These calculated values have been blurred a little, so none is exact

monoclinic Ga2O3, Mg on Ga's site next to Sn on Ga's site by approximate HSE06 → binding energy with the Fermi level at the conduction band's bottom 0.62 eV